Approximate values: calculated results with some random noise added.

For the (0/3-) CTL above the VBM for carbon at the aluminum position adjacent to fluorine at the oxygen position in α-aluminum oxide (R-3c) (remark: C_Al–F_O(-3) has rearranged away from the named sites; C_Al–F_O can rearrange into a lower defect), the approximate PBE0 value is 5.86 eV.
For Al on Hf's site next to N on O's site in HfZrO4 (Pc, an ordered alloy), the pairing energy for Al_Hf^1- + N_O^1- → (Al_Hf–N_O)^2- (positive means attraction) expected from approximate hybrid DFT (HSE06) is about -0.4 eV.
Checked the approximate DFT (r2SCAN) (2+/1+) CTL above the VBM for fluorine at the oxygen position adjacent to niobium at the zirconium position in monoclinic zirconium dioxide and got 2.49 eV.
The electron injection barrier shift that approximate r2SCAN (VASP, relaxed) assigns to Si0.5Ge0.5 contacted by amorphous Ti0.50(Si,Ge)0.50 (wide sample 1) with P in place of Ge at site 3 of plane 2 (neighboring atoms: 2 Ge, 2 Si) is about -0.1 eV.
Applied to S replacing Sb at the interface between InAs and the GaSb(001) substrate (1.33×10¹⁴ atoms/cm²), approximate hybrid DFT (HSE06) gives the interface segregation energy with respect to a bulk-like site in GaSb as -0.25 eV.
Modelling tantalum containing dissolved technetium at 600 kelvin with approximate DFT (r2SCAN), one finds that the lowest site segregation energy ΔE_seg is about -0.37 eV.
We report the approximate hybrid DFT (HSE06) dopant segregation energy (interface minus Ge bulk) for the GaAs/Ge(001) heterojunction with Al replacing an interfacial Ge atom (1.55×10¹⁴ atoms/cm²) as -0.7 eV.
According to approximate r2SCAN (VASP, unrelaxed, spin orbit: False), the electron injection barrier shift for Sb for Si in plane 1 (site 1, with 4 Si as neighbours) at a contact of amorphous Ti0.50Si0.50 on Si, sample 20 equals -0.5 eV.
If approximate DFT (r2SCAN) is used for vacancy-assisted diffusion of substitutional palladium on titanium sites in hcp titanium (P6_3/mmc), the resulting activation energy of the diffusion coefficient is about 3.11 eV.
Our approximate r2SCAN+rVV10 with HSE06 band edges estimate of the VBO (PdS2 − BiOCl) for BiOCl on PdS2 (remark: this method failed a lab check: barrier for holes) is about 2.00 eV.
Applied to monolayer WTe2 stacked on monolayer MoSeS, approximate r2SCAN+rVV10 with HSE06 band edges gives the CBO (WTe2 − MoSeS) as about 0.1 eV.
This section concerns zirconium at the yttrium position adjacent to hydrogen at an interstitial site in cubic yttria, whose (1-/2-) CTL above the VBM in approximate hybrid DFT (HSE06) is about 5.8 eV.
Approximate r2SCAN+rVV10 puts the work of interfacial separation for a Bi2In4S9(001)/HgF2(110) stack at 1.40 J m⁻².
The approximate PBE0 result for the pairing energy for Ga_Hf^1+ + Ti_Hf^0 → (Ga_Hf–Ti_Hf)^1+ (positive means attraction) of gallium at the hafnium position adjacent to titanium at the hafnium position in monoclinic ordered Hf0.5Zr0.5O2 (Pc, ordered alloy) (remark: the host may rearrange around Ga_Hf–Ti_Hf(+1); the host may rearrange around Ga_Hf(+1)) is about 0.21 eV.
